La5Zr6 in Cmmm was studied in ML-DFT (r2SCAN), where its shear modulus μ equals 22 GPa.
Within ML-hybrid DFT (HSE06), Ba₂AgF₈ in Immm is found to have an ion-clamped dielectric constant of 2.8.